Calculated results with some random noise added

| formula | space group | system | method | remark | result |
|---|---|---|---|---|---|
| monoclinic HfO2 | P21/c | Nb_Hf substitutional defect directly beside the Ca-on-Hf substitution | approximate HSE06 | the host may rearrange around Ca_Hf(0) | binding energy with pair and constituents neutral 2.78 eV |
| hafnon, HfSiO4 | - | single B atom replacing Si with Si occupying one Hf site as its nearest neighbour | approximate HSE06 | the host may rearrange around B_Si–Si_Hf(+2) | energy of the +2/0 transition above the valence band top 0.13 eV |
| α-quartz SiO2 | P3221 | hafnium in place of one silicon atom next to a V_O vacancy | approximate HSE06 | - | transition level above valence band (0/-1) 6.96 eV |
| bixbyite In2O3 | - | complex of N at an O site and a vacancy on the In site | approximate HSE06 | - | +4/+2 ionization level above the VBM 1.12 eV |
| cubic Y2O3 | - | N at a site normally held by O paired with H at an interstitial site at nearest-neighbour distance | approximate HSE06 | - | CBM-referenced depth of ε(0/-2) 1.01 eV |
| β-Ga2O3 | C2/m | vacancy on the O sublattice and one Al atom in place of a host Ga atom side by side | approximate HSE06 | - | binding energy of the neutral pair 0.02 eV |
| wurtzite AlN | - | B occupying one Al site directly beside a vacancy left by a missing Al atom | approximate HSE06 | B_Al–v_Al can rearrange into a lower defect | 0/-1 ionization level above the VBM 1.5 eV |
| bulk 2H-MoS2 | - | nearest-neighbour configuration of an empty S lattice site and the O_S substitutional defect | approximate HSE06 | - | neutral-state association energy 0.76 eV |
| cuprite (Cu2O) | - | oxygen vacancy paired with the oxygen vacancy | approximate HSE06 | - | pair binding energy (v_O(0) + v_O(0) + e⁻ → v_O–v_O(-1)) 0.55 eV |
| theta-Al2O3 | - | first-neighbour pair formed by the Al vacancy and a single Ga atom replacing Al | approximate HSE06 | Ga_Al–v_Al(-3) may not be converged | ε(-2/-3) measured down from the conduction band edge 4.05 eV |
| A-La2O3 | - | N on O's site next to a vacancy of La | approximate HSE06 | the host may rearrange around N_O–v_La(0); the host may rearrange around v_La(0) | binding energy (positive if they attract) (between neutral defects) 4.36 eV |
| Nb | - | interstitial F atom, bcc | approximate r2SCAN | - | kinetic barrier to long-range diffusion (in all three dimensions) 0.8 eV |
| CaF2 | Fm-3m | La_Ca substitution | approximate HSE06 | - | transition level above valence band (+1/0) 8.71 eV |
| ZnTe | F-43m | 1NN complex of substitutional N on the Te site with P at a site normally held by Te | approximate HSE06 | - | energy gain upon N_Te(-1) + P_Te(-1) → N_Te–P_Te(-2) -0.2 eV |
| monoclinic ZrO2 | - | Mg at a Zr site | approximate HSE06 | - | ε(0/-2) above the valence band maximum 1.19 eV |
| BN | P63/mmc | interstitial Sb atom in the +1 charge state, hexagonal, unpaired electrons: 2 | approximate r2SCAN | - | kinetic barrier to long-range diffusion (within the (0 0 1) plane) 0.4 eV |
| β-Si3N4 | - | H interstitial in the first coordination shell of interstitial H | approximate HSE06 | - | binding energy (positive if they attract) (H_i(-1) + H_i(-1) → H_i–H_i(-2)) -0.57 eV |
| Si2N2O | Cmc21 | H_i interstitial beside P in place of one Si atom | approximate HSE06 | - | complex binding energy, P_Si(+1) + H_i(-1) → P_Si–H_i(0) 1.38 eV |
| GaN | - | interstitial Mo atom, q = +2, wurtzite, unpaired electrons: 2 | approximate HSE06 | - | migration barrier (within the (0 0 1) plane) 1.58 eV |
| diamond cubic Si | Fd-3m | substitutional Bi on the Si site immediately neighbouring substitutional Pt on the Si site | approximate HSE06 | Bi_Si–Pt_Si(-1) has rearranged away from the named sites | transition level above valence band (0/-1) 0.89 eV |
| HfZrO4 | Pc | Ta on Hf's site next to interstitial H, an ordered alloy | approximate HSE06 | some electrons of Ta_Hf–H_i(-3) may be the host's own | (-2/-3) level measured from the valence band maximum 5.69 eV |
| 4H-SiC | - | O on C's site next to a vacancy of C | approximate HSE06 | - | binding energy (positive if they attract) (O_C(+2) + v_C(0) → O_C–v_C(+2)) 0.93 eV |
| 2H-WSe2 | - | Ta on W's site next to a vacancy of W | approximate HSE06 | - | binding energy for E_F pinned at the valence band's top 0.21 eV |
| germanium | - | S substituting for Ge | approximate HSE06 | - | thermodynamic +1/0 level above the valence band 0.77 eV |
| TiO2 | - | C(i)^+4, rutile | approximate r2SCAN | - | energy barrier for diffusion (excluding formation) (along [0 0 1]) 0.55 eV |
| MgO | Fm-3m | single Li atom replacing Mg as a nearest neighbour of one H atom in an interstitial position | approximate HSE06 | - | neutral-state association energy 6.4 eV |
| crystalline InGaZnO4, with Ga and Zn ordered in rows | - | mobile interstitial Pt in the +2 charge state | approximate HSE06 | - | migration energy (along [0 1 0]) 2.18 eV |
| zinc-blende BAs | - | -1 state of Au atom at an interstitial site | approximate r2SCAN | - | migration energy (within the (1 1 -1) plane) 1.29 eV |
| C | Fd-3m | Pt_i carrying total charge 0, diamond-cubic | approximate r2SCAN | - | diffusion barrier (in all three dimensions) 4.75 eV |
| fluorite-type CoSi2 | - | Nb_Co–V_Co complex | approximate r2SCAN | - | migration barrier (in all three dimensions) 2.72 eV |
| YF3 | Pnma | interstitial Si, q = +4, orthorhombic | approximate r2SCAN | 1 of the search's elastic bands or relaxations gave no result, which could hide a lower path | kinetic barrier to long-range diffusion (along [0 1 0]) 2.1 eV |
| ZnSe | F-43m | Mn migration by the interstitial mechanism, zinc-blende, charge +1, unpaired electrons: 4 | approximate r2SCAN | - | migration barrier (in all three dimensions) 0.62 eV |